Estimated by a model fitted to DFT

ML-r2SCAN+rVV10 run on PdAs₂ (110) on top of KAuO₂ (010) (remark: this method failed a lab check: work of separation) finished: work of separation = 0.29 J/m^2
ML-r2SCAN+rVV10 run on orthorhombic BaTiO₃ (010) on top of SiSe₂ (010) finished: work of separation = 0.3 J/m^2
ML-r2SCAN+rVV10 run on Pr₂O₂Te (103) on top of Ge (110) finished: work of separation = 0.94 J/m^2
ML-r2SCAN+rVV10 run on Pm-3m ScPd3(110) on I4/mmm La2BiO2(103) finished: work of separation = 1.91 J/m^2